Surrogate-model predictions

[estimated r2SCAN+rVV10] R-3m B6As(0001) on P63/mmc K3Bi(0001): interface separation energy = 1.11 J m⁻²
[estimated r2SCAN+rVV10] Fm-3m NiSi2(111) on Cmcm InBr(110) (remark: this method failed a lab check: work of separation): interface separation energy = 0.58 J m⁻²
[estimated r2SCAN+rVV10] Pmmn Cu3Al(100) on Fd-3m LiZn(111): interface separation energy = 1.76 J m⁻²
[estimated r2SCAN+rVV10] orthorhombic CaAg(111)/tetragonal V₈N(110) interface: interface separation energy = 2.26 J m⁻²
[estimated r2SCAN+rVV10] Ce(001) on top of lithium metasilicate-structured Li₂SiO₃(100) (remark: this method failed a lab check: a work of adhesion's change between two substrates): work of interfacial separation per unit area = 0.85 J m⁻²
[estimated r2SCAN+rVV10] cubic ZrIr₃(100)/orthorhombic Ir₂Si(010) interface: interface separation energy = 4.87 J m⁻²
[estimated r2SCAN+rVV10] cubic BaS(100)/tetragonal K₂PdCl₄(001) interface: interface separation energy = 0.28 J m⁻²
[estimated r2SCAN+rVV10] trigonal SrMg₂Bi₂(0001)/rhombohedral Al₂O₃(0001) interface: interface separation energy = 2.13 J m⁻²
[estimated r2SCAN+rVV10] RuAl(110) on top of fluorite-structured CdF₂(111) (remark: this method failed a lab check: a work of adhesion's change between two substrates): work of interfacial separation per unit area = 1.1 J m⁻²
[estimated r2SCAN+rVV10] Pm-3m CoAl(100) on R-3m TlBiS2(01-12) (remark: this method failed a lab check: work of separation): interface separation energy = 2.97 J m⁻²
[estimated r2SCAN+rVV10] tetragonal Ta₂Ni(110)/cubic Pt(111) interface: interface separation energy = 6.16 J m⁻²
[estimated r2SCAN+rVV10] cubic IrAs₃(110)/cubic AlSb(110) interface: interface separation energy = 1.73 J m⁻²
[estimated r2SCAN+rVV10] Cmcm FeAl6(100) on P4/nmm ZrSiS(001): interface separation energy = 0.94 J m⁻²
[estimated r2SCAN+rVV10] Fm-3m LaTe(100) on R-3m NaLuS2(0001) (remark: this method failed a lab check: work of separation): interface separation energy = 0.3 J m⁻²
[estimated r2SCAN+rVV10] orthorhombic Cu₂SnTe₃(121)/monoclinic TaSb₂(101̄) interface: interface separation energy = 0.75 J m⁻²
[estimated r2SCAN+rVV10] hexagonal CdSe(101̄0)/tetragonal BaTe₂(100) interface: interface separation energy = 0.8 J m⁻²
[estimated r2SCAN+rVV10] hexagonal Ru(101̄1)/monoclinic HfZrO₄(001) [ferroelectric hafnia (100)] interface (remark: this method failed a lab check: work of separation): interface separation energy = 1.78 J m⁻²
[estimated r2SCAN+rVV10] monoclinic NbSb₂(101̄)/hexagonal Ru(101̄0) interface: interface separation energy = 2.86 J m⁻²
[estimated r2SCAN+rVV10] orthorhombic Nb₂C(100)/rhombohedral GaF₃(011̄2) interface (remark: this method failed a lab check: work of separation): interface separation energy = 2.13 J m⁻²
[estimated r2SCAN+rVV10] P63mc CdSe(10-10) on P-3m1 SrMg2Bi2(10-11): interface separation energy = 0.55 J m⁻²
[estimated r2SCAN+rVV10] W(100) (Im3̄m)/rhombohedral NaHoS₂(101̄4) interface (remark: this method failed a lab check: work of separation): interface separation energy = 1.76 J m⁻²
[estimated r2SCAN+rVV10] cubic Ag(111)/hexagonal InN(101̄0) interface (remark: this method failed a lab check: work of separation): interface separation energy = 1.54 J m⁻²
[estimated r2SCAN+rVV10] Cu₃Au(111) on top of rock salt-structured MgO(110) (remark: this method failed a lab check: a work of adhesion's change between two substrates): work of interfacial separation per unit area = 1.55 J m⁻²
[estimated r2SCAN+rVV10] orthorhombic CrB(111)/tetragonal Sn(110) interface: interface separation energy = 2.11 J m⁻²